formula	symmetry	system	theory	remark	trap level Et − Ev (+/0) [eV]
ZnF2	P42/mnm	Al on Zn's site	ML-r²SCAN with HSE06 band edges	further charges may be stable	5.94
cubic AlLiS8Sc4	F-43m	Sc_{Al} defect	ML-r²SCAN with HSE06 band edges	further charges may be stable	0.01
trigonal ordered Ge0.25Si0.75O2	P3_221	O_{i} defect	ML-HSE06	further charges may be stable	1.33
orthorhombic CuMgP	Pnma	Al_{Mg} defect	ML-HSE06	further charges may be stable	0.45